ML-r2SCAN+rVV10 gives the vanadium nitride (100)–1L-ZrS2 interface an unrelaxed work of separation W_sep of 0.9 J/m^2.

ML-DD-RSH-CAM gives a Ge-on-As antisite defect (GeAs) in chalcopyrite magnesium germanium diarsenide (remark: further charges may be stable) a charge-state transition level (−1/0) referenced to the VBM of 0.8 eV.